Estimates, from a fitted model

# ML-estimated forbidden gap [eV]; ML-estimated thermal conductivity [W/(m K)]; ML-estimated enthalpy of formation [eV atom⁻¹]; ML-estimated polycrystalline shear modulus [GPa]
KMo2O6: 2.14 3.19 -2.08 21.2
BiTeCl0.8Br0.2: 0.67 0.64 -0.54 11.6
NaCa2Ta3O10: 4.10 1.77 -3.13 73
Ag3NbSe0.5S3.5: 2.28 0.64 -0.52 12.6
TiCo0.75Ni0.25O3: 2.19 3.03 -2.49 74
BiBr0.1Cl0.9O: 3.20 0.94 -1.34 27.4
Rb2OsI6 (rubidium osmium iodide): 1.22 0.55 -0.77 5.4
La2Ti2P2O5: 0.78 2.56 -2.96 60
K6Sn2S7 (potassium tin sulfide) (P21/c, No. 14): 2.86 1.18 -1.21 8.6
LaPS0.06O2.94: 5.03 2.67 -3.20 41.3
Cd0.5Zn0.5Al2Se4: 3.13 1.86 -1.01 23.1
Pb0.4Ca0.3Sr0.3Mo0.97W0.03O4: 3.49 1.80 -2.30 31.2
Bi3Sb0.95Nb0.05O7: 2.90 1.15 -1.39 41.5
RbGe0.9Mn0.1Cl3 (Pna21, No. 33): 3.03 0.54 -1.52 6.9
Ag4SnSe4 (silver tin selenide): 1.06 0.233 -0.24 10.4
NaGa(GeSe3)2: 2.44 0.87 -0.63 13.7